However they are worded, all statements below give machine-learned estimates of the named method's results, not calculations or measurements. Some random noise has been added.

In the surrogate r2SCAN description of the Pd(111)/SiO2(101) (α-cristobalite structure) stack with O at 9.8 atoms per nm² between the layers (remark: not checked against measurements), the work of adhesion (energy per area to part the interface into relaxed surfaces, leaving the impurity where the energy is lower) is 0.05 J/m2.
Q: What is the surrogate HSE06 defect-defect binding energy for one Fe atom in an interstitial position directly beside the Te-on-O substitution in quartz-type GeO2 (remark: all defects neutral)? A: -0.36 eV.
This section concerns the Pd(111)/TiN(110) (rock salt structure) interface with 4.5e14 Cl atoms per square centimetre (remark: not checked against measurements), whose work of separation (relaxed, with the impurity staying on whichever surface gives the lower energy) in surrogate r2SCAN is 0.12 J/m2.
Method: surrogate r2SCAN+rVV10; property: relaxed work of separation; structure: a layer of In(101) on a substrate of LiF(001) (rock salt structure) with an amount of Mg equivalent to 2/3 ML sandwiched between them (remark: this method failed a lab check: a work of adhesion's change between two substrates); value: 0.40 J/m2.
When Sc(0001) in contact with bixbyite-type In2O3(110) across an interface containing 3.4 atoms of Cl per square nanometre (remark: not checked against measurements) is treated with surrogate r2SCAN, the impurity-modified work of separation is 4.69 J/m2.
Surrogate r2SCAN predicts the segregation energy (negative when the best interface site is more stable than a site inside the semiconductor) for substitutional Sb at the interface that SiGe(110) forms with Mg (hcp) (remark: an idealized interface) to be -0.81 eV.
Going by surrogate HSE06, the defect-pair binding energy (all species neutral, positive for attraction) for zinc-blende ZnSe with the Mo interstitial sitting right next to a single Fe interstitial should be 1.79 eV.
This section concerns Y at a site normally held by Zn next to the As_Zn substitutional defect in ZnS (F-43m), whose binding energy (separated minus paired, all defects neutral) in surrogate HSE06 is 0.4 eV.
Result for HfN(001) (rock salt structure) coated with In(101), with Mn at 0.42 monolayer coverage at the boundary (remark: this method has passed no lab check, and failed one on pairs that react), surrogate r2SCAN+rVV10 level, separation energy per unit area (after relaxation, impurity kept on the side that minimizes the energy): 2.7 J/m2.
Next is ZrGe2 on Ge(111) with one C atom in an interstitial position at the interface (remark: an idealized interface), where surrogate r2SCAN puts the segregation energy (dopant energy at the best interface site minus that inside the semiconductor) at about -2.1 eV.
